Estimates for ideal, clean interfaces

ML-estimated r²SCAN+rVV10 predicts that a ZnSiO3(110) [C2/c]/Sm2O2Te(103) [I4/mmm] junction has a work per unit area to separate the interface into two free surfaces of 1.1 J/m2.

ML-estimated r²SCAN+rVV10 gives a TaN(10-11) [P-6m2]/Pb(111) [Fm-3m] junction a work per unit area to separate the interface into two free surfaces of 2.39 J/m2.

ML-estimated r²SCAN+rVV10 predicts that a Ti5Si4(101) [P41212]/LaPb3(100) [Pm-3m] junction has a work per unit area to separate the interface into two free surfaces of 1.92 J/m2.

ML-estimated r²SCAN+rVV10 gives Pm-3m LaMg(100) on P63/mmc Ru(10-10) a work per unit area to separate the interface into two free surfaces of 3.65 J/m2.

ML-estimated r²SCAN+rVV10 gives Fm-3m Mg2Si(111) on P-3m1 SnSe2(0001) a work per unit area to separate the interface into two free surfaces of 0.73 J/m2.

ML-estimated r²SCAN+rVV10 predicts that R-3 ZnPdF6(01-12) on R-3c InBO3(10-11) has a work per unit area to separate the interface into two free surfaces of 0.87 J/m2.

ML-estimated r²SCAN+rVV10 gives a Ni3Sn4(100) [C2/m]/Er(0001) [P63/mmc] junction a work per unit area to separate the interface into two free surfaces of 3.45 J/m2.

ML-estimated r²SCAN+rVV10 gives a Ta2B(101) [I4/mcm]/Y2C(0001) [R-3m] junction a work per unit area to separate the interface into two free surfaces of 2.68 J/m2.